Machine-learning estimates, not calculations

1. Pnma IrSi(011) on Pnnm CrB4(001): ML-estimated r2SCAN+rVV10 work of separation W_sep 3.3 J/m2
2. tetragonal CaO2 (001)/cubic OsSi (110) stack: ML-estimated r2SCAN+rVV10 work of separation W_sep 4.5 J/m2
3. orthorhombic SrRuO3 (010)/tetragonal HfO2 (001) stack: ML-estimated r2SCAN+rVV10 (remark: this method failed a lab check: work of separation) work of separation W_sep 1.3 J/m2
4. cubic LaSb (100)/CrB-type TaB (111) stack: ML-estimated r2SCAN+rVV10 work of separation W_sep 2.1 J/m2
5. hexagonal Ru (10-10)/tetragonal TiGa3 (112) stack: ML-estimated r2SCAN+rVV10 work of separation W_sep 4.3 J/m2
6. orthorhombic SrNbO3 (010)/hexagonal TaB2 (0001) stack: ML-estimated r2SCAN+rVV10 work of separation W_sep 3 J/m2
7. R-3c Ti2O3(11-20) on Fm-3m NbC(100): ML-estimated r2SCAN+rVV10 work of separation W_sep 1.2 J/m2
8. 1T'-MoTe2 (001)/tetragonal Ca4Sb2O (001) stack: ML-estimated r2SCAN+rVV10 (remark: this method failed a lab check: work of separation) work of separation W_sep 0.4 J/m2
9. Au(001) on TiSi2(010) (C54 structure): ML-estimated r2SCAN+rVV10 (remark: this method has passed no lab check, and failed one on pairs that react) work of separation W_sep 2.7 J/m2
10. cubic TiW (111) [bcc (111)]/C15 YNi2 (111) stack: ML-estimated r2SCAN+rVV10 work of separation W_sep 3.9 J/m2
11. CsCl-type YbIn (111)/orthorhombic Zr3AlN (010) stack: ML-estimated r2SCAN+rVV10 work of separation W_sep 2.9 J/m2
12. hexagonal MgB2 (10-11)/trigonal ThCu2P2 (0001) stack: ML-estimated r2SCAN+rVV10 (remark: this method failed a lab check: work of separation) work of separation W_sep 1.5 J/m2
13. L12 HfIr3 (100)/orthorhombic InGaN2 (010) [wurtzite (10-10)] stack: ML-estimated r2SCAN+rVV10 (remark: this method failed a lab check: work of separation) work of separation W_sep 3.1 J/m2
14. orthorhombic W2C (101)/trigonal Hf2N2S (0001) stack: ML-estimated r2SCAN+rVV10 (remark: this method failed a lab check: work of separation) work of separation W_sep 3.1 J/m2
15. monoclinic ZnWO4 (110)/zircon-type HfSiO4 (100) stack: ML-estimated r2SCAN+rVV10 work of separation W_sep 0.8 J/m2
16. bcc W (110)/monoclinic Ni5Ge3 (110) stack: ML-estimated r2SCAN+rVV10 work of separation W_sep 4.3 J/m2
17. cubic MgAu (100)/antiperovskite Ti3AlN (100) stack: ML-estimated r2SCAN+rVV10 work of separation W_sep 2.7 J/m2
18. orthorhombic Nb2B3 (010)/SiC (110) [F-43m] stack: ML-estimated r2SCAN+rVV10 (remark: this method failed a lab check: work of separation) work of separation W_sep 4.2 J/m2
19. P-3m1 AgScSe2(10-10) on F-43m ZnS(111)A: ML-estimated r2SCAN+rVV10 work of separation W_sep 1.1 J/m2
20. orthorhombic NiSi (001)/cubic Yb (111) stack: ML-estimated r2SCAN+rVV10 work of separation W_sep 2.8 J/m2
21. Pm-3n V3Sb(110) on P4/mmm TiAl(101): ML-estimated r2SCAN+rVV10 work of separation W_sep 4.2 J/m2
22. tetragonal AgGaSe2 (103)/tetragonal LaOF (100) stack: ML-estimated r2SCAN+rVV10 work of separation W_sep 0.6 J/m2
23. I4/mmm Hf3Te2(001) on Im-3m W(100): ML-estimated r2SCAN+rVV10 work of separation W_sep 1.9 J/m2
24. hexagonal WC (11-20)/spinel Mg2GeO4 (111) stack: ML-estimated r2SCAN+rVV10 (remark: this method failed a lab check: work of separation) work of separation W_sep 2.8 J/m2